Within ML-r2SCAN, the (O_Se + Se_O) defect complex in lanthanum oxyselenide (space group P-3m1) (charge: 0) is found to have a formation energy of a pair of neighbouring anti-site defects of 3.28 eV.
Within ML-RPBE, the (001) surface of CoZnGa (space group Pmmm) is found to have a carbon adsorption energy calculated with the RPBE functional of 2.68 eV.
Be2TaN3 (space group Cmc21) was studied in ML-r2SCAN, where its shear modulus μ equals 90 GPa.
InAlSn3N4 (space group P3m1) was studied in ML-r2SCAN, where its shear modulus μ equals 36.5 GPa.
Within ML-r2SCAN, amorphous 89.5SnO2–10.5In2O3 (mol%) (remark: a learned potential made the glass) is found to have an ε(0) of 14.9.
Within ML-r2SCAN, Rb2Nb3AlV8W2O36 (space group P-1) is found to have a ΔHf of -2.62 eV atom⁻¹.
Within ML-r2SCAN, Ag2ZnSnTe2S2 (1 1 1) (space group C2) is found to have a VBM depth below vacuum of 5.55 eV.
Within ML-r²SCAN+rVV10 with HSE06 band edges, As-site Te in Ba2Sr3As4 (space group P21/c) (under the most favorable growth conditions for the defect) (remark: further charges may be stable) is found to have a formation energy with the Fermi level at midgap of 0.29 eV.
Cu(110) covered by InSb(100), fit 4 was studied in ML-r²SCAN+rVV10 (remark: this method failed a lab check), where its work of separation equals 1.93 J m-2.
Sc8Co2In (space group Imm2) was studied in ML-r2SCAN, where its predicted bandgap energy equals 0.00 eV.
The (0001) surface of ScGaTeO6 (space group P312) was studied in ML-r²SCAN+rVV10, where its VBM depth below vacuum equals 8.26 eV.
Within ML-r²SCAN+rVV10, amorphous 57.1ZrO2–24.3La2O3–12.1Ta2O5–6.4Al2O3 (mol%) (remark: a learned potential made the glass) is found to have a ΔEf of -3.59 eV atom⁻¹.
Within ML-r²SCAN+rVV10, amorphous Si58Ge28P14 oxide (remark: a learned potential made the glass) is found to have an elastic modulus of 59 GPa.
Within ML-r²SCAN+rVV10, C12H4N2S2 (space group P-1) is found to have a shear modulus μ of 6.6 GPa.
Within ML-r²SCAN+rVV10, a-Zr88H12 (2.631 g/cm3) (remark: a learned potential made the glass) is found to have an elastic modulus of 91 GPa.
the β-AlxIn1−xGaO3 (x = 0.5)/β-Al1.5In0.25Ga0.25O3 interface (substrate: β-Al0.25Ga1.75O3(010)) was studied in an ML model of a dielectric-dependent hybrid with spin–orbit coupling (remark: this method failed a lab check), where its Ec(second layer) - Ec(first layer) equals 1.13 eV.
the InxGa1−xAs (x = 0.1875)/GaAs1−xSbx (x = 0.25) interface (substrate: GaAs(001)) was studied in ML-HSE06 with spin–orbit coupling (remark: this method failed a lab check), where its Ec(second layer) - Ec(first layer) equals 0.22 eV.
Within ML-r²SCAN with hybrid band edges, Nb2O5 in contact with 4H-SiC (remark: a learned potential made the glass; this method failed a lab check) is found to have a ΔEc (insulator relative to the semiconductor) of -0.19 eV.
Within ML-r²SCAN+rVV10, the (Cl_N + N_Cl) defect complex in TaAsNCl7 (space group Pnnm) (charge: 0) is found to have a formation energy of a pair of neighbouring anti-site defects of 3.08 eV.
amorphous Ge52Tm48 oxide was studied in ML-HSE06 (remark: a learned potential made the glass), where its predicted gap with tail states equals 4.79 eV.
amorphous 92La2O3–8Nb2O5 (mol%) was studied in ML-r²SCAN+rVV10 (remark: a learned potential made the glass), where its dens. equals 6.14 g/cm^3.
The (101) surface of Li2O2 (space group C222) (from the bulk band edges) was studied in ML-HSE06, where its VBM depth below vacuum equals 5.18 eV.
Within ML-r²SCAN+rVV10, monolayer h-BN on TaC(100) is found to have an unrelaxed work of adhesion of 0.42 J m-2.
Y2CuHfO6 (space group P4/mmm) was studied in ML-r2SCAN, where its K0 equals 175 GPa.